These calculated values have been blurred a little, so none is exact

Calculations on W in place of one Hf atom beside a F_O substitution in HfZrO4 (Pc) (an ordered alloy) with approximate HSE06 (remark: some electrons of F_O–W_Hf(-2) may be the host's own) yield a -1/-2 level, VBM-referenced of 4.93 eV.

With approximate HSE06, we obtain for aluminum replacing a scandium atom in cubic Sc2O3 an energy of the +1/0 transition above the valence band top of 0.72 eV.

Calculations on substitutional Zn on the Ga site directly beside the Li_Ga substitutional defect in wurtzite GaN with approximate HSE06 (remark: the host may rearrange around Li_Ga–Zn_Ga(+1); a lower state of Li_Ga–Zn_Ga(+1) may be missing; the host may rearrange around Li_Ga–Zn_Ga(0)) yield a transition level above valence band (+1/0) of 0.96 eV.

Calculations on Si on As's site next to Zn on Ga's site in zinc-blende GaAs with approximate HSE06 yield a transition level above valence band (0/-1) of -0.64 eV.